# Approximate values from a learned model for possibly hypothetical materials (not first-principles results)

Ag2 Au3 Rb1 (P6/mmm, No. 191)
functional: ML-r2SCAN
imaginary part of the interband dielectric function at 1 eV: 13.2

Ag5 Ge6 (Immm, No. 71)
functional: ML-r2SCAN
imaginary part of the interband dielectric function at 1 eV: 53.4

ZrIr2Ga (P4/mmm)
functional: ML-r2SCAN
imaginary part of the interband dielectric function at 1 eV: 10.2

Hf6ZnGa2 (P-62m)
functional: ML-r2SCAN
imaginary part of the interband dielectric function at 1 eV: 19.7

Bi1 Ge1 Pd3 (R3m, No. 160)
functional: ML-r2SCAN
imaginary part of the interband dielectric function at 1 eV: 34.2

In2 La7 N2 Si1 (I4/mmm, No. 139)
functional: ML-r2SCAN+rVV10
imaginary part of the interband dielectric function at 1 eV: 27.1

Bi4 Hf1 S1 (I422, No. 97)
functional: ML-r2SCAN+rVV10
imaginary part of the interband dielectric function at 1 eV: 39.8

Ca1 Cu4 Sc2 Sn4 (Immm, No. 71)
functional: ML-r2SCAN
imaginary part of the interband dielectric function at 1 eV: 20.4

Ba3SrCa2 (C2/m)
functional: ML-r2SCAN
imaginary part of the interband dielectric function at 1 eV: 25.3

P3 S2 Sb1 Sc6 (C2/m, No. 12)
functional: ML-r2SCAN
imaginary part of the interband dielectric function at 1 eV: 4.96

Al2 Ba1 Ru16 Si14 Sr7 (Fddd, No. 70)
functional: ML-r2SCAN
imaginary part of the interband dielectric function at 1 eV: 22.2

Hf2IrTe2 (R-3m)
functional: ML-r2SCAN
imaginary part of the interband dielectric function at 1 eV: 8.2

Ca3GaSiRh6 (Pmna)
functional: ML-r2SCAN
imaginary part of the interband dielectric function at 1 eV: 35.2

C1 Ge1 Sb1 Zr4 (Cmcm, No. 63)
functional: ML-r2SCAN
imaginary part of the interband dielectric function at 1 eV: 28.1

Ga2Cu3Pd24 (Fm-3m)
functional: ML-r2SCAN
imaginary part of the interband dielectric function at 1 eV: 39.3

In2 Mg1 Pd8 (C2/m, No. 12)
functional: ML-r2SCAN
imaginary part of the interband dielectric function at 1 eV: 31.8

Rh1 W3 Y4 (P4/mmm, No. 123)
functional: ML-r2SCAN
imaginary part of the interband dielectric function at 1 eV: 35.8

Bi3 Li4 Lu8 N6 S3 (P4/mmm, No. 123)
functional: ML-r2SCAN
imaginary part of the interband dielectric function at 1 eV: 5.29

NbRhFe (C2/c)
functional: ML-r2SCAN
imaginary part of the interband dielectric function at 1 eV: 46.8

Ca3Pt2Ge4 (C2/m)
functional: ML-r2SCAN
imaginary part of the interband dielectric function at 1 eV: 21.2

Ti3Zn3Co10Ni6 (I4mm)
functional: ML-r2SCAN
imaginary part of the interband dielectric function at 1 eV: 46.3

Ga1 N1 Nb1 Ti1 (P-6m2, No. 187)
functional: ML-r2SCAN
imaginary part of the interband dielectric function at 1 eV: 32.3

Co6 Cu1 Nb2 V2 Zn1 (P6_3/mmc, No. 194)
functional: ML-r2SCAN
imaginary part of the interband dielectric function at 1 eV: 53.7

CrB13P3Ru6 (P3m1)
functional: ML-r2SCAN
imaginary part of the interband dielectric function at 1 eV: 23.1